| compound | space group | system | theory | remark | result |
|---|---|---|---|---|---|
| Nb7Ag8Te | Cmme, No. 67 | - | ML-r2SCAN meta-GGA | - | estimated E_gap 0.00 eV |
| a-Si-Al-Zr-Ta-O (cation ratio Si:Al:Zr:Ta = 40:24:21:15) | - | - | ML-r2SCAN+rVV10 | a learned potential made the glass | formation energy per atom (E_form) -3.14 eV atom⁻¹ |
| LaCoNi2As2 | P1, No. 1 | - | ML-r2SCAN+rVV10 | - | K_0 125 GPa |
| Ni6CoAs | Pmma, No. 51 | - | ML-r2SCAN meta-GGA | - | plasma energy ħω_p 3.24 eV |
| InI (001) [Cmcm] on a CaCrO4 (100) [I41/amd] substrate | - | - | ML-r2SCAN+rVV10 | this method failed a lab check | work of separation per unit area 0.37 J m⁻² |
| β-Al1.5In0.25Ga0.25O3/β-Al0.75In0.25GaO3 on β-Ga2O3(001) | - | - | an ML model of a dielectric-dependent hybrid + SOC | this method failed a lab check | hole barrier from β-Al1.5In0.25Ga0.25O3 into β-Al0.75In0.25GaO3 -0.26 eV |
| Mg2SiS4 | Pnma, No. 62 | P_{Si} center, in the growth limit that most favours this defect | ML-r2SCAN with HSE06 band edges | further charges may be stable | defect formation energy with E_F halfway between the VBM and CBM 0.77 eV |
| LaHfTh3Fe5 | P21/c, No. 14 | - | ML-r2SCAN meta-GGA | - | resistivity ρ at 300 K 84 μΩ·cm |
| Ba8Si8IrRh7 | Amm2 | - | ML-r2SCAN meta-GGA | - | heat of formation -0.80 eV atom⁻¹ |
| Ba4Sb2Te | I-42d, No. 122 | Vac_{Sb} center, in the growth limit that most favours this defect | ML-r2SCAN with HSE06 band edges | further charges may be stable | defect formation energy with E_F halfway between the VBM and CBM 0.22 eV |
| Ca2Si3S | R-3m, No. 166 | - | ML-r2SCAN meta-GGA | - | shear modulus 47.9 GPa |
| NaSrP | Pnma, No. 62 | (010) face | ML-r2SCAN meta-GGA | - | surface energy γ 0.73 J m⁻² |
| nisbite (NiSb2) | - | - | ML-r2SCAN+rVV10 | - | shear modulus 50 GPa |
| monolayer h-BN contacted by NbS2 | - | - | ML-r2SCAN+rVV10 | - | ideal work of separation (unrelaxed) 0.29 J m⁻² |
| N in Cu at 850 K | - | - | ML-r2SCAN meta-GGA | - | grain-boundary segregation free energy ΔG_seg -0.57 eV |
| YMnNiC2 | I-4m2, No. 119 | - | ML-r2SCAN meta-GGA | - | mean linear CTE at room temperature 8.3 ppm/K |